Machine-learning estimates, not calculations

ML-predicted DFT-HSE06 run on C (space group Fd-3m), Al on C's site next to interstitial Fe (remark: shallow levels aren't counted) finished: (+/0) charge transition level above the VBM = 2.08 eV
ML-DFT-HSE06 run on corundum (Al2O3), C(i)–Si(Al) pair finished: binding energy of the complex for Si(Al)^{•} + C(i)^{••••} -> (Si(Al)-C(i))^{•••••} (> 0 is attractive) = -1.52 eV
surrogate DFT-HSE06 run on α-quartz O2Si (space group P3_221, no. 154), Nb(Si)–C(Si) pair (remark: shallow levels aren't counted) finished: (0/-) charge transition level above the VBM = 5.6 eV
ML-predicted DFT-HSE06 run on fluorite CaF2, F(i)–Mn(Ca) pair (remark: shallow levels aren't counted) finished: (-/2-) charge transition level above the VBM = 7.57 eV
ML-DFT-HSE06 run on monoclinic HfO2 (space group P2_1/c, no. 14), Fe(i)–Ca(Hf) pair finished: binding energy of the complex for Ca(Hf)′′ + Fe(i)^{•} -> (Ca(Hf)-Fe(i))′ (> 0 is attractive) = 0.91 eV
surrogate DFT-HSE06 run on GaInO4Zn (space group P2/m, no. 10), V(O)–Be(Ga) pair, ordered alloy structure (remark: shallow levels aren't counted) finished: (2+/+) charge transition level below the CBM = 2.92 eV
ML-estimated DFT-HSE06 run on GaN, Hf(Ga)–C(N) pair finished: binding energy of the complex for C(N)′ + Hf(Ga)^{•} -> (C(N)-Hf(Ga))^{×} (> 0 is attractive) = 0.5 eV
surrogate DFT-HSE06 run on Si, Mn(i)–Se(Si) pair finished: binding energy of the complex for neutral pair from neutral constituents (> 0 is attractive) = 1.05 eV
surrogate DFT-HSE06 run on monoclinic O2Zr (space group P2_1/c, no. 14), V(O)–Lu(Zr) pair (remark: shallow levels aren't counted) finished: (+/0) charge transition level above the VBM = 3.91 eV
surrogate DFT-HSE06 run on rutile O2Sn, V(O)–Te(O) pair (remark: shallow levels aren't counted) finished: (4+/2+) charge transition level above the VBM = 0.56 eV
ML-DFT-r2SCAN run on LiTaO3 (space group R3c), vanadium migration by the interstitial mechanism, rhombohedral, charge 0 finished: migration barrier = 1.47 eV
ML-DFT-r2SCAN run on 4H-CSi (space group P6_3mc, no. 186), migration of the Bi interstitial, q = +1 finished: migration barrier = 2.44 eV